Surrogate-model predictions

{"formula": "ZrSiO4", "sg": "No. 141", "case": "molybdenum substituting for silicon adjacent to beryllium substituting for silicon (Mo_Si–Be_Si)", "xc": "ML-predicted HSE", "Eb (positive = bound) for (Be_Si–Mo_Si)⁺² formed from Be_Si⁰ + Mo_Si⁺² [eV]": 0.36}
{"formula": "HfO2", "sg": "No. 29", "case": "oxygen monovacancy adjacent to boron substituting for hafnium (V_O–B_Hf)", "xc": "ML-HSE", "Eb (positive = bound) for (B_Hf–V_O)⁻⁴ formed from B_Hf⁻² + V_O⁻² [eV]": 0.73}